Estimated by a model fitted to DFT

fcc Co(100) on cubic SrTe(100) | estimated r2SCAN+rVV10 (remark: this method failed a lab check: work of separation) | interfacial work of separation 1.2 J/m^2